* melt-quenched amorphous La0.93Mg0.07O0.81N0.44: ML-r²SCAN with HSE06's shift (remark: a learned potential made the glass; this method failed a lab check) estimated Tauc band gap 2.78 eV